Predictions of a model fitted to DFT for possibly hypothetical materials (not calculations):

At the ML-r2SCAN meta-GGA level, 4H-SiC(0001) with a RhPb2 overlayer shows an interfacial energy of 1.17 J/m².
According to ML-r2SCAN+rVV10, VTa2Se2S4 [R3m] has a bulk modulus B0 of 48.0 GPa.
At the ML-r2SCAN+rVV10 with HSE06 band edges level, a film of Al3Sc(111) on orthorhombic perovskite-structured SrHfO3(001) shows an n-type barrier height of 1.43 eV.
According to ML-r2SCAN+rVV10, C11H10AgN3O3 [P2/c] has an effective mass of holes of 6.7 mₑ.
At the ML-r2SCAN+rVV10 level, MgIn2S4(100) deposited on CaHBr(001) (remark: this method failed a lab check) shows a work of separation of 0.18 J/m².
According to ML-r2SCAN with HSE06's shift, amorphous Ge41Ga24S35 (remark: a learned potential made the glass; this method failed a lab check) has an estimated optical band gap Eg from the Tauc plot of 0.88 eV.
At the ML-r2SCAN+rVV10 with HSE06 band edges level, the Sb(01-12)/ML SnS junction (remark: this method failed a lab check) shows an n-type barrier height of 1.06 eV.
At the ML-r2SCAN meta-GGA level, an amorphous SiO2/HfO2 stack with a layer of boron oxide at a cation areal density of 10.9×10¹⁴ cm⁻² (remark: a learned potential made the glass; this method failed a lab check; the HfO2 is largely crystalline) shows a ΔVT of -0.140 V.
At the ML-r2SCAN meta-GGA level, AgGeF5 [C2/c, monoclinic] shows an effective mass of electrons of 0.55 mₑ.
According to ML-HSE06 hybrid DFT, a substitutional platinum impurity at the tellurium site in SbSiTe3 [R-3, rhombohedral] (remark: further charges may be stable) has an ε(0/-) − Ev of 0.35 eV.
According to ML-r2SCAN meta-GGA, ReCrRh2 [Cmcm, orthorhombic] has a shear modulus of 147 GPa.
At the ML-r2SCAN meta-GGA level, a (110)-oriented Mg2Ta2Ga surface [C2/c, monoclinic] shows a WF of 3.62 eV.